{"formula": "tetragonal Y₂Fe₂In", "sg": "P4/mbm, No. 127", "xc": "ML-r2SCAN meta-GGA", "interband contribution to ε2 at 5 eV": 6.06}
{"formula": "monoclinic TlDyAs₂Se₆", "sg": "P2₁, No. 4", "xc": "ML-HSE06 hybrid DFT", "remark": "4f levels left out", "predicted minimum vertical gap between the valence and conduction bands [eV]": 1.63}
{"formula": "orthorhombic silver sesquioxide", "sg": "Fdd2, No. 43", "xc": "ML-r2SCAN meta-GGA", "magnitude of the piezoelectric charge constant under hydrostatic pressure [pC/N]": 1.41}
{"formula": "rhombohedral Zr₃Ir₂Sn₇", "sg": "R3̄m, No. 166", "xc": "ML-r2SCAN meta-GGA", "interband contribution to ε2 at 2 eV": 25.6}
{"formula": "Sc5Co4Cu", "sg": "P4/mmm", "case": "(102) surface", "xc": "ML-r2SCAN meta-GGA", "average surface stress (fxx + fyy)/2 (positive in tension) [N/m]": 1.05}
{"formula": "cubic YZn(110) contact on tetragonal ZrO₂(101)", "xc": "ML-r²SCAN+rVV10 with HSE06 band edges", "remark": "this method failed a lab check", "barrier height ΦBp [eV]": 4.65}
{"formula": "monoclinic Dy₂Ti₄O₁₁", "sg": "C2/c, No. 15", "xc": "ML-r²SCAN+rVV10", "remark": "4f levels left out", "predicted minimum vertical gap between the valence and conduction bands [eV]": 3.69}
{"formula": "GaNb(PO4)2(SO4)", "sg": "Cc", "xc": "ML-r2SCAN meta-GGA", "phonon cutoff frequency [cm-1]": 1338}